Surrogate-model predictions

Q: What does ML-r2SCAN give for vacancy-assisted F on Si sites (with V_Si), q = -1 in Si (diamond-cubic)?
A: The migration energy is 1.94 eV.

Q: What does ML-predicted HSE06 give for a complex of indium in place of one beryllium atom and the oxygen vacancy in wurtzite BeO?
A: The binding energy (positive if they attract) (between neutral defects) is 4.08 eV.